Formula  Symmetry  System  Theory  Remark  Result
Zr3Mn4Ge4  Immm  -  ML-r²SCAN  -  Drude plasma energy ħΩ_p 1.9 eV
Ba$_{3}$Ir$_{2}$NiO$_{9}$  C2/m  -  ML-r2SCAN+U  -  shear modulus 57 GPa
F$_{12}$P$_{4}$Pd  I$\bar{4}$3m  (110) surface, from the bulk band edges  ML-r2SCAN+rVV10  -  ionization potential 7.7 eV
YRh$_{2}$/Ge(100)  -  -  ML-r²SCAN  -  areal energy density of the interface 0.0 J m⁻²
Cl$_{8}$Cs$_{2}$GeMg$_{2}$Rb$_{2}$Si  Cc  -  ML-r2SCAN+rVV10  -  B$_{0}$ 17 GPa
SrNd2O4  Pnma  -  ML-r2SCAN, quasi-harmonic to first order  -  α$_{V}$/3 at 300 K (r2SCAN) 12 ×10⁻⁶ K⁻¹
Mg$_{6}$O$_{7}$V  R$\bar{3}$  -  ML-HSE06  -  predicted band gap 3.3 eV
a-Al$_{23.8}$Mg$_{7.8}$La$_{7}$Si$_{2.5}$O$_{58.9}$  -  -  ML-r²SCAN  a learned potential made the glass  formation energy per atom -3.2 eV atom⁻¹
crystalline Nb$_{3}$WC$_{4}$ gate on amorphous HfO$_{2}$  -  -  ML-r²SCAN  a learned potential made the glass  unrelaxed work of separation 1.6 J m⁻²
nitrogen in rhodium at 500 K  -  -  ML-r²SCAN  -  ΔG$_{seg}$ at grain boundaries -0.9 eV
AlGaN (Al fraction 0.3125)–MgZnO (Mg fraction 0.125) heterointerface, coherently strained to (0001)-oriented ZnO  -  -  ML-HSE06+SOC  this method failed a lab check  valence band lineup (Al$_{0.3125}$Ga$_{0.6875}$N measured from Mg$_{0.125}$Zn$_{0.875}$O) -0.1 eV
Nb3Ga on AlP(001)  -  -  ML-r²SCAN  -  areal energy density of the interface 0.5 J m⁻²
VH$_{2}$(111)/TmNiSb(110)  -  -  ML-r2SCAN+rVV10  this method failed a lab check  work per unit area to separate the interface into two free surfaces 1.8 J m⁻²
ThCl4  P2/c  (110) surface, from the bulk band edges  ML-r2SCAN+rVV10  -  ionization potential 8.3 eV
Zr3SnO  Pm-3m  -  ML-r²SCAN  -  predicted band gap 0.0 eV
Cl$_{6}$InRbTh  P2  -  ML-r2SCAN+rVV10  -  electron effective mass 21 m0
CsInSb4  Pnma  Sb vacancy  ML-DD-RSH-CAM  further charges may be stable  charge-state transition level (+/0) referenced to the VBM 0.2 eV
iron-zirconium-tantalum-boron metallic glass (68 at.% Fe, 16 at.% Zr, 7 at.% Ta and 9 at.% B)  -  -  ML-r²SCAN  a learned potential made the glass; the modulus is about 15% above a fully relaxed glass's  tensile modulus 128 GPa
CaGaIn$_{5}$  P4/mmm  (102) surface  ML-RPBE  -  DFT (RPBE) adsorption energy for H* 0.2 eV
Dy$_{2}$La$_{2}$Mg$_{3}$Se$_{15}$Zr$_{3}$  P6$_{3}$/mmc  -  ML-r2SCAN+rVV10  -  formation energy per atom -1.8 eV atom⁻¹
Ni2GaO2(BO3)  Pbam  (001) surface, from the bulk band edges  ML-r2SCAN+U  -  ionization potential 6.1 eV
O$_{4}$SiSr$_{2}$  Pnma  interstitial strontium diffusion, ion charge: 2, path: the easiest  ML-r2SCAN+U on a learned potential's paths  -  migration energy barrier 0.6 eV
FeGaRhTa  F$\bar{4}$3m  -  ML-r²SCAN  -  Drude plasma energy ħΩ_p 2.8 eV
Al$_{7}$Co$_{2}$Si$_{2}$  P2$_{1}$/c  -  ML-PBEsol  -  resistivity ρ at 300 K 23 μΩ cm